# Values estimated by a neural network for real and hypothetical materials (not calculations)

[ML-hybrid DFT (HSE06)] amorphous Y2O3/Al2O3-doped SiO2 (10.8 mol% Y2O3 and 9.6 mol% Al2O3) (remark: a learned potential made the glass): estimated energy gap including band tails = 5.87 eV
[ML-hybrid DFT (HSE06)] a-Te65As24Si11 (remark: a learned potential made the glass): estimated energy gap excluding band tails = 1.43 eV
[ML-DFT (r2SCAN)] a-La0.6Sc0.22Si0.12Ti0.06OxNy (N/(N+O) = 0.23) (remark: a learned potential made the glass): estimated energy gap including band tails = 2.85 eV
[ML-hybrid DFT (HSE06)] a-Si53Te39As8 (remark: a learned potential made the glass): estimated energy gap excluding band tails = 1.74 eV
[ML-DFT (r2SCAN)] a-SiO2-SrO-MgO (43 mol% SrO and 8 mol% MgO, balance SiO2) (remark: a learned potential made the glass): estimated energy gap including band tails = 4.26 eV
[ML-r2SCAN+D3] a-Se71Si16Sb13 (remark: a learned potential made the glass): estimated energy gap excluding band tails = 1.70 eV
[ML-r2SCAN+D3] a-S44Ge34Se22 (remark: a learned potential made the glass): estimated energy gap excluding band tails = 1.98 eV
[ML-hybrid DFT (HSE06)] amorphous Ge36Si29Se23Te12 (remark: a learned potential made the glass): estimated energy gap excluding band tails = 1.64 eV
[ML-r2SCAN+D3] a-Te46Se26Sb15S8Si5 (remark: a learned potential made the glass): estimated energy gap excluding band tails = 1.09 eV
[ML-r2SCAN+D3] amorphous Ga12Si15S57Se16 (remark: a learned potential made the glass): estimated energy gap excluding band tails = 2.02 eV
[ML-hybrid DFT (HSE06)] a-Mg0.52Si0.33Ta0.15OxNy (N/(N+O) = 0.21) (remark: a learned potential made the glass): estimated energy gap including band tails = 4.21 eV
[ML-hybrid DFT (HSE06)] amorphous As42Y34Sc24 oxide (remark: a learned potential made the glass): estimated energy gap including band tails = 4.93 eV
[ML-hybrid DFT (HSE06)] amorphous Si72Y18Ti10 oxide (remark: a learned potential made the glass): estimated energy gap including band tails = 4.86 eV
[ML-hybrid DFT (HSE06)] a-Si0.36Y0.31Sc0.21La0.12OxNy (N/(N+O) = 0.21) (remark: a learned potential made the glass): estimated energy gap including band tails = 4.33 eV
[ML-DFT (r2SCAN)] a-SiO2-Sc2O3-Al2O3-Ta2O5 (14.7 mol% Sc2O3, 8.3 mol% Al2O3 and 5.1 mol% Ta2O5, balance SiO2) (remark: a learned potential made the glass): estimated energy gap including band tails = 4.19 eV
[ML-hybrid DFT (HSE06)] amorphous Al43La29Si18Y10 oxide (remark: a learned potential made the glass): estimated energy gap including band tails = 5.45 eV
[ML-hybrid DFT (HSE06)] amorphous Ge15Sb7Se78 (remark: a learned potential made the glass): estimated energy gap excluding band tails = 2.15 eV
[ML-hybrid DFT (HSE06)] amorphous Al53Si31La16 oxynitride with 12% N (remark: a learned potential made the glass): estimated energy gap including band tails = 4.64 eV
[ML-r2SCAN+D3] Ga65As24Sb11 metallic glass (remark: a learned potential made the glass): estimated energy gap excluding band tails = 1.52 eV
[ML-DFT (r2SCAN)] amorphous Ga oxynitride with 27% N (remark: a learned potential made the glass): estimated energy gap including band tails = 2.40 eV
[ML-hybrid DFT (HSE06)] a-Si0.73Mg0.12Sc0.09Ta0.06OxNy (N/(N+O) = 0.23) (remark: a learned potential made the glass): estimated energy gap including band tails = 4.27 eV
[ML-hybrid DFT (HSE06)] amorphous Si58Ta24Sc18 oxynitride with 26% N (remark: a learned potential made the glass): estimated energy gap including band tails = 3.85 eV
[ML-hybrid DFT (HSE06)] a-MgO-SiO2-Al2O3 (37.4 mol% SiO2 and 9.9 mol% Al2O3, balance MgO) (remark: a learned potential made the glass): estimated energy gap including band tails = 5.23 eV
[ML-hybrid DFT (HSE06)] a-Se47As31Te14Sb8 (remark: a learned potential made the glass): estimated energy gap excluding band tails = 1.84 eV